Compound; Symmetry; Case; Method; Percent 4-phonon contribution to τ⁻¹ of heat-carrying phonons
tetragonal Y3V3BiB7O24; No. 115; evaluated at temperature T = 300 K; ML-r2SCAN meta-GGA; 7.0
monoclinic CaVSiO5; No. 14; evaluated at temperature T = 300 K; ML-r²SCAN+rVV10; 6.5
monoclinic PdBO3; No. 12; evaluated at temperature T = 300 K; ML-r²SCAN+rVV10; 4.83
monoclinic SrCaMnSe3; No. 4; evaluated at temperature T = 300 K; ML-r²SCAN+rVV10; 9.9